Predictions of a model fitted to DFT for possibly hypothetical materials

We ran ML-r²SCAN on SnClF in P21/c and found that its static permittivity is 17.7.

We ran ML-r²SCAN on KAu(SeO4)2 in C2/c and found that its static permittivity is 6.44.

When AgAlGeS4 in I-4 is calculated with ML-r2SCAN and PBEsol+U, the static permittivity is 8.4.

When Zr3O3N2 in Cmcm is calculated with ML-r2SCANh, the static permittivity is 17.9.